crystalline Al3Pt gate electrode on amorphous hafnium oxide
functional: ML-r²SCAN
remark: a learned potential made the glass; this method failed a lab check
Φm,eff: 3.5 eV

ScY gate electrode on amorphous silica
functional: ML-r²SCAN
remark: a learned potential made the glass; this method failed a lab check
Φm,eff: 3.2 eV

Ti3Pd gate electrode on amorphous alumina, with 2 interfacial O atoms per nm²
functional: ML-r²SCAN
remark: a learned potential made the glass; this method failed a lab check
Φm,eff: 3.8 eV

crystalline Zr3MoN4 gate electrode on amorphous alumina, with 7 interfacial O atoms per nm²
functional: ML-r²SCAN
remark: a learned potential made the glass; this method failed a lab check
Φm,eff: 5.1 eV

Bi3Ru gate electrode on amorphous silica
functional: ML-r²SCAN
remark: a learned potential made the glass; this method failed a lab check
Φm,eff: 4.0 eV

SrV gate electrode on amorphous alumina
functional: ML-r²SCAN
remark: a learned potential made the glass; this method failed a lab check
Φm,eff: 3.3 eV

crystalline W3Ru gate electrode on amorphous alumina, with 4.5 interfacial O atoms per nm²
functional: ML-r²SCAN
remark: a learned potential made the glass; this method failed a lab check
Φm,eff: 4.7 eV

largely disordered BaMo on amorphous ZrO2
functional: ML-r²SCAN
remark: a learned potential made the glass; this method failed a lab check
Φm,eff: 3.5 eV

Au3Pt on amorphous HfSiO4 with 4.5 O/nm² between them
functional: ML-r²SCAN
remark: a learned potential made the glass; this method failed a lab check
Φm,eff: 6.4 eV

largely disordered Pb3Ru gate electrode on amorphous alumina
functional: ML-r²SCAN
remark: a learned potential made the glass; this method failed a lab check
Φm,eff: 4.0 eV

BiSi on amorphous SiO2
functional: ML-r²SCAN
remark: a learned potential made the glass; this method failed a lab check
Φm,eff: 4.0 eV

Mo3Ca gate electrode on amorphous hafnium silicate
functional: ML-r²SCAN
remark: a learned potential made the glass; this method failed a lab check
Φm,eff: 3.7 eV

crystalline MgMo gate electrode on amorphous hafnium silicate
functional: ML-r²SCAN
remark: a learned potential made the glass; this method failed a lab check
Φm,eff: 3.8 eV

crystalline WZr gate electrode on amorphous alumina
functional: ML-r²SCAN
remark: a learned potential made the glass; this method failed a lab check
Φm,eff: 3.8 eV

Mo3La gate electrode on amorphous alumina
functional: ML-r²SCAN
remark: a learned potential made the glass; this method failed a lab check
Φm,eff: 3.4 eV

Nb3Ru on amorphous Al2O3 with 7 O/nm² between them
functional: ML-r²SCAN
remark: a learned potential made the glass; this method failed a lab check
Φm,eff: 4.5 eV

ScIr gate electrode on amorphous hafnium oxide, with 2 interfacial O atoms per nm²
functional: ML-r²SCAN
remark: a learned potential made the glass; this method failed a lab check
Φm,eff: 3.8 eV

crystalline Co3Re on amorphous SiO2
functional: ML-r²SCAN
remark: a learned potential made the glass; this method failed a lab check
Φm,eff: 4.5 eV

W3Ga gate electrode on amorphous zirconia
functional: ML-r²SCAN
remark: a learned potential made the glass; this method failed a lab check
Φm,eff: 4.1 eV

crystalline YZrN2 on amorphous Al2O3
functional: ML-r²SCAN
remark: a learned potential made the glass; this method failed a lab check
Φm,eff: 3.1 eV

Sb3Ir gate electrode on amorphous alumina
functional: ML-r²SCAN
remark: a learned potential made the glass; this method failed a lab check
Φm,eff: 4.7 eV

CdRh gate electrode on amorphous hafnium oxide, with 7 interfacial O atoms per nm²
functional: ML-r²SCAN
remark: a learned potential made the glass; this method failed a lab check
Φm,eff: 5.4 eV

In3Cu gate electrode on amorphous zirconia
functional: ML-r²SCAN
remark: a learned potential made the glass; this method failed a lab check
Φm,eff: 4.0 eV

crystalline HfVN2 gate electrode on amorphous hafnium oxide
functional: ML-r²SCAN
remark: a learned potential made the glass; this method failed a lab check
Φm,eff: 3.5 eV

crystalline W3PtC4 gate electrode on amorphous zirconia
functional: ML-r²SCAN
remark: a learned potential made the glass; this method failed a lab check
Φm,eff: 4.3 eV

crystalline lutetium gate electrode on amorphous alumina, with 7 interfacial O atoms per nm²
functional: ML-r²SCAN
remark: a learned potential made the glass; this method failed a lab check
Φm,eff: 3.1 eV

Pb3W gate electrode on amorphous hafnium oxide, with 2 interfacial O atoms per nm²
functional: ML-r²SCAN
remark: a learned potential made the glass; this method failed a lab check
Φm,eff: 4.4 eV

BaPt gate electrode on amorphous zirconia, with 2 interfacial O atoms per nm²
functional: ML-r²SCAN
remark: a learned potential made the glass; this method failed a lab check
Φm,eff: 3.6 eV

CoMo on amorphous ZrO2
functional: ML-r²SCAN
remark: a learned potential made the glass; this method failed a lab check
Φm,eff: 4.2 eV

largely disordered Hf3Pd on amorphous Al2O3
functional: ML-r²SCAN
remark: a learned potential made the glass; this method failed a lab check
Φm,eff: 3.7 eV

Hf3Re gate electrode on amorphous alumina, with 4.5 interfacial O atoms per nm²
functional: ML-r²SCAN
remark: a learned potential made the glass; this method failed a lab check
Φm,eff: 3.6 eV

crystalline Zr3ScC4 gate electrode on amorphous hafnium oxide
functional: ML-r²SCAN
remark: a learned potential made the glass; this method failed a lab check
Φm,eff: 3.5 eV